Q: What does ML-r²SCAN+rVV10 give for SnTeHBr (C2/m)?
A: The density is 4.91 g/cm³.